Neural-network predictions for possibly hypothetical materials (not calculations).

MgZrSe<sub>3</sub> (P2<sub>1</sub>2<sub>1</sub>2), Va<sub>Se</sub><sup>0</sup>, μ_Se at the Se-rich limit by ML-r2SCAN+rVV10 → formation energy 3.39 eV
CsTi<sub>4</sub>S<sub>8</sub>(0001) surface (R-3m) by ML-r2SCAN → adsorption energy of O by r2SCAN 1.79 eV